crystal & method & remark & separation work [J/m²] \\
\hline
P21/c MoO2(010) on Fddd TiSi2(001) & ML-r2SCAN+rVV10 & this method failed a lab check & 2.45 \\
Fm-3m KBr(100) on Fm-3m Cu(111), fit 2 & ML-r2SCAN+rVV10 & this method failed a lab check & 0.53 \\
film of tetragonal TaP (101) on tetragonal CoPt (100) & ML-r2SCAN+rVV10 & this method failed a lab check & 4.08 \\
I4/mmm Ca4P2O(101) on I41/amd Mg2NF(001) & ML-r2SCAN+rVV10 & this method failed a lab check & 1.03 \\
film of cubic GaSb (110) on orthorhombic Sr2GeSe4 (010) & ML-r2SCAN+rVV10 & this method failed a lab check & 0.43 \\
film of cubic LiH (100) on tetragonal Ba2CaWO6 (112) & ML-r2SCAN+rVV10 & this method failed a lab check & 0.86 \\
P63/mmc YCuO2(11-22) on F-43m InAs(100) & ML-r2SCAN+rVV10 & this method failed a lab check & 1.24 \\
film of cubic SrF2 (111) on cubic BaSnO3 (100) & ML-r2SCAN+rVV10 & this method failed a lab check & 0.79 \\
Fm-3m TiC(100) on Cmc21 Bi2SiO5(100) & ML-r2SCAN+rVV10 & this method failed a lab check & 1.58 \\
P213 CoSi(100) on P-3m1 HfS2(0001) & ML-r2SCAN+rVV10 & this method failed a lab check & 0.82 \\
film of cubic SrSe (100) on cubic SrF2 (110) & ML-r2SCAN+rVV10 & this method failed a lab check & 0.59 \\
film of hexagonal VB2 (10-12) on cubic LaN (100) & ML-r2SCAN+rVV10 & this method failed a lab check & 2.70 \\